1. single-layer HfS2 contacted by As(01-12): ML-r²SCAN+rVV10 unrelaxed work of adhesion 0.34 J/m^2
2. single-layer ZrSe2 contacted by Bi(0001): ML-r²SCAN+rVV10 unrelaxed work of adhesion 0.33 J/m^2
3. single-layer PtS2 contacted by NiTe2: ML-r²SCAN+rVV10 unrelaxed work of adhesion 0.30 J/m^2
4. single-layer GeS contacted by NbS2: ML-r²SCAN+rVV10 unrelaxed work of adhesion 0.40 J/m^2
5. monolayer Bi2Te3 on Au(111): ML-r²SCAN+rVV10 unrelaxed work of adhesion 0.75 J/m^2
6. single-layer MoS2 contacted by TiC(100): ML-r²SCAN+rVV10 unrelaxed work of adhesion 0.47 J/m^2
7. monolayer MoTe2 on PtTe2: ML-r²SCAN+rVV10 unrelaxed work of adhesion 0.28 J/m^2
8. single-layer PtS2 contacted by Co(0001): ML-r²SCAN+rVV10 unrelaxed work of adhesion 1.61 J/m^2
9. monolayer BiOCl on Sb(0001): ML-r²SCAN+rVV10 unrelaxed work of adhesion 0.24 J/m^2
10. monolayer WSi2N4 on VTe2: ML-r²SCAN+rVV10 unrelaxed work of adhesion 0.29 J/m^2
11. single-layer ZrS3 contacted by TiN(110): ML-r²SCAN+rVV10 unrelaxed work of adhesion 2.94 J/m^2
12. single-layer BiOCl contacted by Cd(10-10): ML-r²SCAN+rVV10 unrelaxed work of adhesion 0.27 J/m^2
13. single-layer PtSe2 contacted by PtTe: ML-r²SCAN+rVV10 unrelaxed work of adhesion 0.35 J/m^2
14. single-layer GaSe contacted by TiC(100): ML-r²SCAN+rVV10 unrelaxed work of adhesion 0.40 J/m^2
15. single-layer SnSe contacted by Pd(110): ML-r²SCAN+rVV10 unrelaxed work of adhesion 3.11 J/m^2
16. single-layer BiOCl contacted by IrO2(110): ML-r²SCAN+rVV10 unrelaxed work of adhesion 0.82 J/m^2
17. monolayer PtS2 on ZrSiSe: ML-r²SCAN+rVV10 unrelaxed work of adhesion 0.28 J/m^2
18. single-layer PtSe2 contacted by Ag(100): ML-r²SCAN+rVV10 unrelaxed work of adhesion 0.91 J/m^2
19. single-layer GaS contacted by Mg(10-10): ML-r²SCAN+rVV10 unrelaxed work of adhesion 0.28 J/m^2
20. single-layer h-BN contacted by Pd(100): ML-r²SCAN+rVV10 unrelaxed work of adhesion 0.62 J/m^2
21. single-layer ZrS3 contacted by CoSi2(111): ML-r²SCAN+rVV10 unrelaxed work of adhesion 0.32 J/m^2
22. single-layer h-BN contacted by Pd(111): ML-r²SCAN+rVV10 unrelaxed work of adhesion 0.54 J/m^2
23. single-layer BiOBr contacted by Ni(100): ML-r²SCAN+rVV10 unrelaxed work of adhesion 0.70 J/m^2
24. single-layer α-In2Se3 (tetrahedral In down) contacted by NbN(100): ML-r²SCAN+rVV10 unrelaxed work of adhesion 1.47 J/m^2